| formula | space group | theory | electron effective mass m* [m_0] |
|---|---|---|---|
| triclinic C2H8P4O4S2 | #2 | ML-r²SCAN+rVV10 | 1.53 |
| cubic Fr2AgLuBr6 | #225 | ML-r²SCAN+rVV10 | 0.29 |